Approximate values: calculated results with some random noise added.

The entry for a substitutional silicon impurity paired with a substitutional nitrogen impurity in Ge records the approximate hybrid DFT (HSE06) association energy ((N<sub>Ge</sub>-Si<sub>Ge</sub>)′ formed from N<sub>Ge</sub>′ + Si<sub>Ge</sub><sup>×</sup>, energy released on pairing) as 0.07 eV.
In this work, the (+6/0) defect level above the top of the valence band for an oxygen vacancy paired with carbon on the oxygen site in monoclinic ZrO<sub>2</sub> (P2<sub>1</sub>/c, No. 14) (remark: C_O–v_O(+6) may not be converged) at the approximate hybrid DFT (HSE06) level is about 2.60 eV.
Here the (+2/0) defect level above the top of the valence band for strontium on the zirconium site paired with carbon on the oxygen site in monoclinic ZrO<sub>2</sub> (P2<sub>1</sub>/c, No. 14) is given by approximate PBE0 as 3.62 eV.
Question: For a fluorine interstitial defect paired with magnesium on the zinc site in monoclinic InGaZnO<sub>4</sub> (P2/m, No. 10, ordered alloy) (remark: Mg_Zn–F_i(+1) can rearrange into a lower defect; Mg_Zn–F_i can rearrange into a lower defect; the host may rearrange around Mg_Zn–F_i(+1)), what is the (+1/0) defect level above the top of the valence band in approximate hybrid DFT (HSE06)? Answer: 0.0 eV.
Q: What is the approximate r2SCAN+rVV10 with HSE06 band edges electron barrier from BaSrTi<sub>2</sub>O<sub>6</sub> into SrBi<sub>2</sub>Ta<sub>2</sub>O<sub>9</sub> for an orthorhombic SrBi<sub>2</sub>Ta<sub>2</sub>O<sub>9</sub>(100)/tetragonal BaSrTi<sub>2</sub>O<sub>6</sub>(110) [perovskite (100)] stack? A: about -0.08 eV.
Approximate hybrid DFT (HSE06) predicts the (−3/−5) defect level above the top of the valence band for a vacancy of Hf next to interstitial H in HfZrO4 (Pc, an ordered alloy) (remark: v_Hf–H_i(-5) may not be converged) to be 5.55 eV.
If approximate r2SCAN+rVV10 with HSE06 band edges is used for monolayer WSi<sub>2</sub>N<sub>4</sub> stacked on monolayer GeSe, the resulting electron barrier from GeSe into WSi<sub>2</sub>N<sub>4</sub> is -0.04 eV.
Question: For S on O's site next to Zn on Ga's site in β-Ga2O3 (C2/m) (remark: S_O–Zn_Ga(+5) can rearrange into a lower defect; S_O–Zn_Ga(+5) has rearranged away from the named sites; S_O–Zn_Ga(+5) may not be converged; the host may rearrange around S_O–Zn_Ga(+5)), what is the (+5/+3) defect level above the top of the valence band in approximate PBE0? Answer: 1.32 eV.
System: a GaSb<sub>0.4375</sub>As<sub>0.5625</sub>/In<sub>0.4375</sub>Ga<sub>0.5625</sub>As<sub>0.9375</sub>Sb<sub>0.0625</sub> heterostructure on In<sub>0.9375</sub>Al<sub>0.0625</sub>P(001); functional: approximate HSE06+SOC; hole barrier from GaAs<sub>0.5625</sub>Sb<sub>0.4375</sub> into In<sub>0.4375</sub>Ga<sub>0.5625</sub>As<sub>0.9375</sub>Sb<sub>0.0625</sub>: about 0.3 eV.
The approximate HSE06+SOC number for the electron barrier from InP into In<sub>0.8125</sub>Al<sub>0.1875</sub>As<sub>0.0625</sub>P<sub>0.9375</sub> of an InP/In<sub>0.8125</sub>Al<sub>0.1875</sub>As<sub>0.0625</sub>P<sub>0.9375</sub> heterostructure on InP(001) is 0.30 eV.
The table lists the approximate hybrid DFT (HSE06) association energy (neutral defects, energy released on pairing) for In on Ga's site next to Li on Ga's site in beta-Ga2O3 (C2/m) as about -0.34 eV.
Approximate DFT (r2SCAN) | Hf in W at 900 K | segregation energy at the most favorable site | -0.65 eV
For the metastable (+1/0) defect level above the top of the valence band of an oxygen vacancy paired with titanium on the hafnium site in o-HfO<sub>2</sub> (Pca2<sub>1</sub>, No. 29), approximate hybrid DFT (HSE06) yields 3.61 eV.
In the approximate hybrid DFT (HSE06) description of the Si<sub>0.75</sub>Ge<sub>0.25</sub>/Si(001) heterojunction with Bi on an interfacial Ge or Si site (1.69×10¹⁴ cm⁻²) (remark: the alloy is an ordered stand-in), the energy for Si-site substitution in the second atomic layer of Si with respect to the main interfacial site is about -0.02 eV.
For the association energy (neutral defects, energy released on pairing) for gallium on the silicon site paired with carbon on the silicon site in alpha-quartz SiO<sub>2</sub>, the approximate hybrid DFT (HSE06) value is about 1.68 eV.
